Properties predicted by machine learning (not first-principles results)

With ML-RPBE, we obtain for a (010) slab of Ca3Zr6Si2Ni (Cmcm, no. 63) a N adsorption energy (RPBE) of -1.42 eV.
Calculations on a (111) slab of L12 WCo3 with ML-BEEF-vdW, on RPBE's structures yield a ΔE_ads of H* (DFT, BEEF-vdW) of -0.66 eV.
Calculations on a (001) slab of Hf5Sn3O (P4_2/mnm, no. 136) with ML-r²SCAN yield an energy of fluorine adsorption with the regularized-restored SCAN (r²SCAN) functional of -2.40 eV.
With ML-RPBE, we obtain for the (10-10) surface of Fe3As (P63/mmc) a HCOO adsorption energy (RPBE) of -0.85 eV.
Calculations on the (110) surface of Sr2InTaS6 (Fm-3m) with ML-RPBE yield an O adsorption energy (RPBE) of 0.93 eV.
Calculations on the (201) surface of Eu2YbTaO6 (C2/m) with ML-RPBE yield a C adsorption energy (RPBE) of 3.97 eV.
Calculations on the (101) surface of SrNiAu2 (P4/nmm) with an ML model of the study of adsorption in HSE06+D4 (starting from r2SCAN's structures) yield an O adsorption energy (HSE06+D4) of 0.00 eV.
With ML-r²SCAN, we obtain for a (001) slab of tungsten disilicide (Pnma, no. 62) an energy of oxygen adsorption with the regularized-restored SCAN (r²SCAN) functional of -1.01 eV.
Calculations on a (10-12) slab of Ti2AlC (P6_3/mmc, no. 194) with an ML model of the study of adsorption in HSE06+D4 (starting from r2SCAN's structures) yield a H adsorption energy (HSE06+D4) of -1.45 eV.
With an ML model of the study of adsorption in HSE06 (starting from r2SCAN's structures), we obtain for a (100) slab of Ti7MoP8 (Fm-3m, no. 225) a fluorine adsorption energy calculated with the HSE06 hybrid functional of -0.96 eV.
Calculations on a (10-1) slab of Zr7Ta8WC16 (P-1, no. 2) with ML-RPBE yield an OH adsorption energy (RPBE) of -0.59 eV.
With ML-RPBE, we obtain for the (010) surface of Ba8Sr2Au (C2/m) a CO adsorption energy (RPBE) of -1.21 eV.
Calculations on a (100) slab of MgSb2S4 (Fd-3m, no. 227) with an ML model of the study of adsorption in HSE06 (starting from r2SCAN+rVV10's structures) yield a sulfur adsorption energy calculated with the HSE06 hybrid functional of 0.78 eV.
Calculations on a (111) slab of dititanium nitride (P4_2/mnm, no. 136) with ML-RPBE yield a CO adsorption energy (RPBE) of -2.96 eV.
Calculations on a (100) slab of ScRhSi2 (Pnma, no. 62) with ML-RPBE yield a C adsorption energy (RPBE) of 2.17 eV.
Calculations on a (10-10) slab of Y5Pb3Si (P6_3/mcm, no. 193) with ML-RPBE yield a H adsorption energy (RPBE) of -0.72 eV.
With an ML model of the study of adsorption in HSE06 (starting from r2SCAN's structures), we obtain for a (010) slab of barium metavanadate (Pbam, no. 55) a hydrogen adsorption energy calculated with the HSE06 hybrid functional of -0.45 eV.
Calculations on the (001) surface of CoTiAu2 (P-1) with ML-RPBE yield a C adsorption energy (RPBE) of 3.84 eV.
Calculations on a (11-20) slab of Cu4Ti7S16 (R3m, no. 160) with ML-r²SCAN yield a r2SCAN Ead(CO) of -0.99 eV.
With an ML model of the study of adsorption in HSE06 (starting from r2SCAN's structures), we obtain for the (001) surface of LiGa(CN2)2 (Pbcn) a hydrogen adsorption energy calculated with the HSE06 hybrid functional of 0.82 eV.
Calculations on a (103) slab of TaRh3Ni2 (P4/mmm, no. 123) with an ML model of the study of adsorption in HSE06+D4 (starting from r2SCAN's structures) yield a S adsorption energy (HSE06+D4) of -2.88 eV.
Calculations on a (310) slab of Sc2Ni2Bi (P4/mbm, no. 127) with an ML model of the study of adsorption in HSE06+D4 (starting from r2SCAN's structures) yield a H adsorption energy (HSE06+D4) of -0.95 eV.
With ML-r²SCAN, we obtain for a (211) slab of Ti2Ru5AlB2 (P4/mbm, no. 127) an energy of hydrogen adsorption with the regularized-restored SCAN (r²SCAN) functional of -1.04 eV.
Calculations on a (001) slab of T2-phase Nb5GeB2 with ML-r²SCAN yield a r2SCAN Ead(NH3) of -1.45 eV.
Calculations on a (10-10) slab of Cu3Ni10Pd3 (R3, no. 146) with an ML model of the study of adsorption in HSE06+D4 (starting from r2SCAN's structures) yield an OH adsorption energy (HSE06+D4) of -0.41 eV.
With ML-r²SCAN, we obtain for a (100) slab of Ni2AlO4 (Fd-3m, no. 227) an energy of sulfur adsorption with the regularized-restored SCAN (r²SCAN) functional of -0.05 eV.
Calculations on a (101) slab of kotoite-type magnesium orthoborate with an ML model of the study of adsorption in HSE06+D4 (starting from r2SCAN's structures) yield a CO adsorption energy (HSE06+D4) of -0.34 eV.
With an ML model of the study of adsorption in HSE06 (starting from r2SCAN's structures), we obtain for a (01-1) slab of Li2MgSnSe4 (P1, no. 1) an oxygen adsorption energy calculated with the HSE06 hybrid functional of 1.41 eV.
With ML-RPBE, we obtain for a (001) slab of Li2CdZnGeO5 (P2_1, no. 4) a S adsorption energy (RPBE) of 1.04 eV.
Calculations on a (0001) slab of Sr2Zn6In (P-3m1, no. 164) with an ML model of the study of adsorption in HSE06+D4 (starting from r2SCAN's structures) yield a H adsorption energy (HSE06+D4) of -0.13 eV.
With an ML model of the study of adsorption in HSE06 (starting from r2SCAN's structures), we obtain for a (11-20) slab of Ga3Ge3IrPt4Rh (R3m, no. 160) a CO adsorption energy (HSE06) of -1.68 eV.
Calculations on the (110) surface of SrTe (F-43m) with ML-r²SCAN yield an energy of hydrogen adsorption with the regularized-restored SCAN (r²SCAN) functional of 1.34 eV.